# Estimates from a network trained on simulations for known or invented materials (not calculations)

* AgMg(110)/KMgF3(110) interface: ML-r2SCAN+rVV10 (remark: this method failed a lab check) interfacial work of separation 0.68 J/m2
* Sr32MnSi3Ag21Ge7 [P4mm]: ML-r²SCAN plasma energy 1.87 eV
* a-Al2O3–Cr3La interface: ML-r²SCAN (remark: a learned potential made the glass) rigid work of separation 2.51 J/m2
* Ca3ThTi2O9 [P-3m1]: ML-r²SCAN (remark: without LO-TO splitting) maximum zone-center phonon frequency (no LO-TO splitting) 799 1/cm
* Ba2Mg2GePt5Au [P-3m1]: ML-r²SCAN predicted band-gap energy 0.00 eV
* MoGaF6 [R-3], F_{i} migration, ion charge: 1, path: the easiest: ML-r2SCAN+U on a learned potential's paths diffusion energy barrier 0.19 eV
* VGe2/6H-SiC(000-1) metal-semiconductor junction: ML-r²SCAN γ_int 2.05 J/m2
* Li2S [Fm-3m]: ML-r²SCAN G 34.5 GPa